Machine-learning estimates, not calculations

* P4mm barium titanate (110) with an Immm Ti3B4(001) overlayer: estimated r2SCAN+rVV10 (remark: this method failed a lab check: work of separation) work of separation 2.06 J/m²
* I4/mmm Ba2ZrO4(001) with an I4/mmm Y2BiO2(001) overlayer: estimated r2SCAN+rVV10 (remark: this method failed a lab check: work of separation) work of separation 0.49 J/m²
* P4/nmm TaMoN(001) with a Fm-3m actinium(110) overlayer: estimated r2SCAN+rVV10 work of separation 1.56 J/m²
* I41/a barium tungstate (001) with a R-3 La4Ti3O12(10-14) overlayer: estimated r2SCAN+rVV10 work of separation 0.93 J/m²
* Pnma cesium lead bromide (010) with a R-3m KDyS2(10-14) overlayer: estimated r2SCAN+rVV10 work of separation 0.63 J/m²
* P-3m1 Ta2C(0001) on Pnma CaSnO3(100): estimated r2SCAN+rVV10 (remark: this method failed a lab check: work of separation) work of separation 3.66 J/m²
* Pm-3m Ti3AlC(100) with a P4/mbm V3B2(110) overlayer: estimated r2SCAN+rVV10 work of separation 4.93 J/m²
* R-3m sodium lutetium sulfide (10-14) with a P63/mmc holmium(10-10) overlayer: estimated r2SCAN+rVV10 (remark: this method failed a lab check: work of separation) work of separation 1.12 J/m²
* C2/c SrGa4O7(100) with a P63/mmc ruthenium(10-11) overlayer: estimated r2SCAN+rVV10 (remark: this method failed a lab check: work of separation) work of separation 2.54 J/m²
* Pm-3m thallium chloride (110) with a P4/mcc niobium tetratelluride (110) overlayer: estimated r2SCAN+rVV10 (remark: this method failed a lab check: work of separation) work of separation 0.26 J/m²
* Fd-3m zinc thioaluminate (110) with a Cmcm Fe3Al2Si4(010) overlayer: estimated r2SCAN+rVV10 (remark: this method failed a lab check: work of separation) work of separation 1.51 J/m²
* Pm-3m AuZn(110) on Fm-3m LaMg3(110): estimated r2SCAN+rVV10 work of separation 2.49 J/m²